{"formula": "Al3SiHf4", "sg": "P-6m2", "xc": "ML-r²SCAN", "B_0 [GPa]": 122}
{"formula": "CuPd4Ni", "sg": "Cmmm", "xc": "ML-r²SCAN", "B_0 [GPa]": 180}
{"formula": "Ba2CuHfSe5", "sg": "Cmc21", "xc": "ML-r²SCAN+rVV10", "B_0 [GPa]": 44.1}
{"formula": "GaRuPdIr", "sg": "P4mm", "xc": "ML-r²SCAN", "B_0 [GPa]": 240}
{"formula": "Ga2InZnPS4", "sg": "Cm", "xc": "ML-r²SCAN+rVV10", "B_0 [GPa]": 54}
{"formula": "Si2CO2", "sg": "I-4", "xc": "ML-r²SCAN+rVV10", "B_0 [GPa]": 105}
{"formula": "InAlOF4", "sg": "Pma2", "xc": "ML-r²SCAN", "B_0 [GPa]": 116}
{"formula": "Tc9Ga3PuY6", "sg": "R-3m", "xc": "ML-PBEsol", "B_0 [GPa]": 146}
{"formula": "Rh4Pd3Ni", "sg": "P4/mmm", "xc": "ML-r²SCAN", "B_0 [GPa]": 219}
{"formula": "magnesium dititanate", "sg": "C2/m", "xc": "ML-r²SCAN+U", "B_0 [GPa]": 159}
{"formula": "Ga5AuLa6", "sg": "Cmmm", "xc": "ML-r²SCAN", "B_0 [GPa]": 57}
{"formula": "NaGa4Ge8Ir6Pt2", "sg": "P-3", "xc": "ML-r²SCAN", "B_0 [GPa]": 151}
{"formula": "NaKSi2O5", "sg": "P21/c", "xc": "ML-r²SCAN+rVV10", "B_0 [GPa]": 48.8}
{"formula": "AuNi2Co2Mn2Ge", "sg": "P-4m2", "xc": "ML-r²SCAN", "B_0 [GPa]": 176}
{"formula": "Al5CN4", "sg": "R3m", "xc": "ML-r²SCAN", "B_0 [GPa]": 199}
{"formula": "Be3Ni2Si", "sg": "P-3m1", "xc": "ML-r²SCAN", "B_0 [GPa]": 183}